Surrogate-model predictions

{"formula": "wurtzite ZnO", "case": "(F(O) + Y(Zn)) complex", "xc": "ML-predicted hybrid DFT (HSE06)", "binding energy (energy released on pairing) for (F(O)–Y(Zn))^2+ from F(O)^+ + Y(Zn)^+ [eV]": -0.54}
{"formula": "4H-SiC", "case": "(Ga(Si) + Re(C)) complex", "xc": "estimated hybrid DFT (HSE06)", "binding energy (energy released on pairing) for (Ga(Si)–Re(C))^0 from Ga(Si)^- + Re(C)^+ [eV]": 1.04}
{"formula": "m-HfO2", "case": "(N(O) + N(O)) complex", "xc": "ML-estimated hybrid DFT (HSE06)", "binding energy (energy released on pairing) for (N(O)–N(O))^6+ from N(O)^2+ + N(O)^4+ [eV]": 1.37}
{"formula": "CuAu-I ordered InGaAs2", "sg": "P-4m2", "case": "Mg on In's site next to interstitial F, an ordered alloy", "xc": "surrogate hybrid DFT (HSE06)", "binding energy (energy released on pairing) for (Mg(In)–F(i))^0 from Mg(In)^- + F(i)^+ [eV]": 0.72}
{"formula": "diamond cubic Si", "case": "Co interstitial defect paired with a vanadium interstitial defect", "xc": "estimated hybrid DFT (HSE06)", "binding energy (energy released on pairing) for (Co(i)–vanadium(i))^2+ from Co(i)^+ + vanadium(i)^+ [eV]": 0.06}
{"formula": "ordered Hf0.5Zr0.5O2", "sg": "Pc, monoclinic", "case": "(Se(O) + Si(O)) complex, alloy in an ordered configuration", "xc": "ML-predicted hybrid DFT (HSE06)", "binding energy (energy released on pairing) for (Se(O)–Si(O))^0 from Se(O)^0 + Si(O)^0 [eV]": 1.18}
{"formula": "alpha-Al2O3", "sg": "R-3c", "case": "Be on Al's site next to La on Al's site", "xc": "ML-predicted hybrid DFT (HSE06)", "binding energy (energy released on pairing) for neutral pair from neutral constituents [eV]": 0.95}
{"formula": "wurtzite GaN", "case": "(Al(Ga) + Ni(Ga)) complex", "xc": "ML-predicted hybrid DFT (HSE06)", "binding energy (energy released on pairing) for (Al(Ga)–Ni(Ga))^- from Al(Ga)^0 + Ni(Ga)^- [eV]": -0.03}
{"formula": "monoclinic ZrO2", "sg": "P21/c, monoclinic", "case": "(Na(Zr) + Co(i)) complex", "xc": "ML-estimated hybrid DFT (HSE06)", "binding energy (energy released on pairing) for (Na(Zr)–Co(i))^2- from Na(Zr)^3- + Co(i)^+ [eV]": 1.24}
{"formula": "InGaZnO4", "sg": "P2/m, monoclinic", "case": "(Al(Zn) + P(In)) complex, alloy in an ordered configuration", "xc": "ML-estimated hybrid DFT (HSE06)", "binding energy (energy released on pairing) for neutral pair from neutral constituents [eV]": 0.16}
{"formula": "zinc-blende InP", "sg": "F-43m", "case": "As on In's site next to La on In's site", "xc": "ML-hybrid DFT (HSE06)", "binding energy (energy released on pairing) for Fermi level at the valence band maximum [eV]": 0.22}
{"formula": "2H-WS2", "sg": "P63/mmc", "case": "O on S's site next to interstitial vanadium (V, which isn't a vacancy)", "xc": "ML-estimated hybrid DFT (HSE06)", "binding energy (energy released on pairing) for neutral pair from neutral constituents [eV]": 0.19}
{"formula": "2H-WSe2", "case": "(P(Se) + Mn(i)) complex", "xc": "estimated hybrid DFT (HSE06)", "binding energy (energy released on pairing) for (P(Se)–Mn(i))^2+ from P(Se)^- + Mn(i)^3+ [eV]": 1.52}
{"formula": "wurtzite AlN", "sg": "P63mc", "case": "vacancy of N next to interstitial Li", "xc": "ML-hybrid DFT (HSE06)", "binding energy (energy released on pairing) for neutral pair from neutral constituents [eV]": 2.94}
{"formula": "cubic Sc2O3", "case": "(Sn(Sc) + Cr(i)) complex", "xc": "ML-estimated hybrid DFT (HSE06)", "binding energy (energy released on pairing) for neutral pair from neutral constituents [eV]": 1.4}
{"formula": "beta-Ga2O3", "case": "(Mn(Ga) + N(O)) complex", "xc": "estimated hybrid DFT (HSE06)", "binding energy (energy released on pairing) for (Mn(Ga)–N(O))^- from Mn(Ga)^0 + N(O)^- [eV]": 0.07}
{"formula": "C-type Y2O3", "case": "(Li(Y) + V(Y)) complex", "xc": "ML-hybrid DFT (HSE06)", "binding energy (energy released on pairing) for Fermi level in the middle of the gap [eV]": -1.4}
{"formula": "cubic diamond (C)", "case": "(As(C) + Au(C)) complex", "xc": "ML-estimated hybrid DFT (HSE06)", "binding energy (energy released on pairing) for Fermi level in the middle of the gap [eV]": 2.85}
{"formula": "wurtzite BeO", "case": "(Mo(Be) + Sc(Be)) complex", "xc": "estimated hybrid DFT (HSE06)", "binding energy (energy released on pairing) for (Mo(Be)–Sc(Be))^2- from Mo(Be)^- + Sc(Be)^- [eV]": 1.88}
{"formula": "h-BN", "sg": "P63/mmc, hexagonal", "case": "(F(N) + Cu(i)) complex", "xc": "estimated hybrid DFT (HSE06)", "binding energy (energy released on pairing) for (F(N)–Cu(i))^- from F(N)^0 + Cu(i)^- [eV]": 3.16}
{"formula": "MgO", "sg": "Fm-3m", "case": "Li on Mg's site next to S on O's site", "xc": "ML-hybrid DFT (HSE06)", "binding energy (energy released on pairing) for (Li(Mg)–S(O))^5+ from Li(Mg)^+ + S(O)^4+ [eV]": 3.19}
{"formula": "bixbyite In2O3", "case": "(Y(In) + H(i)) complex", "xc": "ML-estimated hybrid DFT (HSE06)", "binding energy (energy released on pairing) for neutral pair from neutral constituents [eV]": 0.1}
{"formula": "zinc-blende SiGe", "sg": "F-43m", "case": "F on Ge's site next to Se on Si's site, an ordered alloy", "xc": "ML-predicted hybrid DFT (HSE06)", "binding energy (energy released on pairing) for (F(Ge)–Se(Si))^2+ from F(Ge)^+ + Se(Si)^+ [eV]": 1.6}
{"formula": "α-quartz SiO2", "case": "(F(i) + O(i)) complex", "xc": "surrogate hybrid DFT (HSE06)", "binding energy (energy released on pairing) for neutral pair from neutral constituents [eV]": 1.91}